Wherever a method is named below, the value is a machine-learned estimate of what it would give, not a calculation or measurement. Some random noise has been added.

Our estimated r2SCAN estimate of the solute segregation energy (energy with the dopant at its preferred interface site less that with it in the semiconductor) for the Y5Si3/Ge(001) heterointerface hosting the B_Ge substitutional defect (remark: an idealized interface) is -0.8 eV.
The estimated HSE06 result for the neutral-state binding energy of Co occupying one B site immediately neighbouring Br substituting for N in cubic BN is about 1.8 eV.
In estimated r2SCAN, the segregation energy (minimum dopant energy over interface sites minus its energy within the semiconductor) associated with a single Be atom replacing Si at the ScZn (relaxed from COD 1527719)/Si(001) interface (remark: an idealized interface) is -2.3 eV.
Our estimated r2SCAN estimate of the impurity-modified work of separation for the Ag(001)/MgF2(110) (rutile structure) boundary decorated with O at 6.1 atoms per nm² (remark: not checked against measurements) is 0.5 J/m².
We consider P substituting for Ge placed at the Ir-on-Ge(001) interface (remark: an idealized interface), for which the estimated r2SCAN energy of segregation (dopant at the optimal interface site minus dopant in the semiconductor) is -0.8 eV.
At the estimated HSE06 level, the neutral-pair binding energy for a single O vacancy in the first coordination shell of one Mn atom in an interstitial position in α-Al2O3 is 3.46 eV.
The estimated HSE06 data give the pair binding energy for a complex of Cu occupying one Si site and one Ca atom in place of a host Si atom at nearest-neighbour separation in SiGe, ordered as zinc blende (the real alloy is random) (remark: all defects neutral) as about 1.2 eV.
If estimated HSE06 is used for a complex of a single In atom replacing Zn and W substituting for Zn at nearest-neighbour separation in ZnTe, the resulting pairing energy (isolated neutral defects minus neutral pair, positive if bound) is 0.81 eV.
With the estimated HSE06 functional, the pair binding strength (energy by which the neutral pair lies below its separate neutral constituents) for the 1NN complex of an extra Cr atom between lattice sites with interstitial Mn in Ge (Fd-3m) works out to 2.4 eV.
With exchange and correlation described by estimated HSE06, the pair stabilization energy (energy saved by combining two neutral defects into a neutral complex) for interstitial Ag in the first coordination shell of substitutional vanadium on the Si site in zircon, ZrSiO4 is 0.5 eV.
For the amorphous In0.9P0.1O1.6/Si(001) interface with an extra O atom between lattice sites (remark: an idealized interface; a learned potential made the glass), the dopant segregation energy at the estimated r2SCAN level of theory is -1.1 eV.
In the case of wurtzite-type AlN(11-20) covered first with F at a coverage of 1.08 ML and then with Li(110) (remark: this method failed its lab check), the relaxed separation energy per unit area from estimated r2SCAN+rVV10 is 2.08 J/m2.
The entry for a single Al3V defect in Ge (Fd-3m) with an interstitial Nb atom attached (remark: all defects neutral) records the estimated HSE06 stepwise interstitial binding energy as 2.4 eV.
The predicted pair dissociation energy (energy needed to split the neutral pair into isolated neutral defects) for a single Cd atom replacing C and an extra Zn atom between lattice sites side by side in C, using estimated HSE06, is 4.6 eV.
Applied to a single Zr interstitial in the first coordination shell of the H_i defect in Y2O3 (Ia-3), estimated HSE06 gives the neutral-pair binding energy (positive when the pair is more stable than its separate neutral parts) as 2.35 eV.
Method: estimated HSE06; property: pair binding strength (energy by which the neutral pair lies below its separate neutral constituents); structure: a single Ta interstitial directly beside the Li_Ge substitutional defect in SiGe; value: 2.5 eV.
